Machine-learning estimates, not calculations

crystal, theory, W_sep [J/m²]
Ta(110) [Im-3m]/Nb4N5(100) [I4/m] junction, ML-r²SCAN+rVV10, 4.06
R-3m CaCN2(01-12) on Ibam Ba2ZnBi2(011), ML-r²SCAN+rVV10, 0.4